Surrogate-model predictions

[ML-estimated HSE06 hybrid DFT] zinc-blende GaP (F-43m, #216), Cd–Hf complex (Cd_{Ga}–Hf_{Ga}): binding energy (positive if they attract) (Fermi level at the conduction band's bottom) = 0.39 eV
[surrogate HSE06 hybrid DFT] rhombohedral LaAlO3 (R-3c), C on Al's site next to interstitial F: binding energy (positive if they attract) (C_Al(+1) + F_i(-1) → C_Al–F_i(0)) = 1.06 eV
[surrogate HSE06 hybrid DFT] zinc-blende GaAs, Si–W complex (Si_{As}–W_{Ga}): binding energy (positive if they attract) (Si_As(-1) + W_Ga(+1) → Si_As–W_Ga(0)) = 0.59 eV
[estimated HSE06 hybrid DFT] quartz (SiO2) (P3221, #154), B–Sc complex (B_{Si}–Sc_{Si}): binding energy (positive if they attract) (B_Si(0) + Sc_Si(-1) → B_Si–Sc_Si(-1)) = 0.95 eV
[estimated HSE06 hybrid DFT] 3C-SiC (F-43m), In on Si's site next to Ni on Si's site: binding energy (positive if they attract) (Fermi level at mid-gap) = -0.09 eV
[surrogate HSE06 hybrid DFT] cubic Sc2O3 (Ia-3, #206), As–Zn complex (As_{O}–Zn_{Sc}): binding energy (positive if they attract) (between neutral defects) = 3.04 eV
[surrogate HSE06 hybrid DFT] h-BN (P63/mmc), I on N's site next to Re on B's site: binding energy (positive if they attract) (I_N(0) + Re_B(0) → I_N–Re_B(0)) = 2.9 eV
[surrogate HSE06 hybrid DFT] HfSiO4 (I41/amd, #141), P–Sb complex (P_{Si}–Sb_{Si}): binding energy (positive if they attract) (Fermi level at the conduction band's bottom) = -1.3 eV